Approximate values from a learned model for possibly hypothetical materials (not simulated directly).

According to ML-r²SCAN, Zr3SnN [Pm-3m] has an elastic modulus (E) of 84 GPa. At the ML-r²SCAN level, orthorhombic Lu<sub>3</sub>SiN<sub>4</sub>F [Pnma] shows an average longitudinal optical (LO) phonon energy of 62.2 meV. According to ML-r²SCAN, the (310) surface of GaCr3S6 [I41/amd] has a predicted surface gap of 0.49 eV. According to ML-r²SCAN, monoclinic YAl<sub>2</sub>BiO<sub>6</sub> [Cc] has an electron DOS mass m<sub>de</sub> of 0.96 m0. At the ML-r²SCAN level, Ti2Sn2TeSe [P-3m1] shows a magnetic moment per atom of 0.001 μB/atom. According to ML-r2SCAN+rVV10 and r2SCAN, HgIn4As4S [R3m] has a highest thickness coupling coefficient k_t² of 0.23 %. According to ML-r²SCAN, orthorhombic Sr<sub>6</sub>PdZn<sub>5</sub> [Cmmm] has a figure of merit ρ<sub>0λ</sub> of 16.1 ×10⁻¹⁶ Ω m². According to ML-r²SCAN, tetragonal ordered ZrSn<sub>0.125</sub>Si<sub>0.875</sub>O<sub>4</sub> [I-4] has a band gap E<sub>g</sub> neglecting spin-orbit coupling (r2SCAN) of 4.62 eV. At the ML-r2SCAN+rVV10 level, hafnium niobium oxide glass (Hf<sub>0.63</sub>Nb<sub>0.37</sub>O<sub>2.185</sub>) (remark: a learned potential made the glass) shows an average bond length of 2.063 Å. At the ML-r2SCAN+rVV10 level, tetragonal ordered Rb<sub>0.5</sub>Li<sub>0.5</sub>NaTe [P4mm] shows an electron DOS mass m<sub>de</sub> of 0.238 m0. According to ML-r²SCAN, monoclinic Os<sub>4</sub>Al<sub>13</sub> [C2/m] has a product of resistivity and electron mean free path along the most favourable axis of 22.6 ×10⁻¹⁶ Ω m². According to ML-r²SCAN, trigonal Sr<sub>3</sub>SeO<sub>2</sub> [P-3m1] has an electron-polaron binding energy E<sub>b</sub> of 95 meV.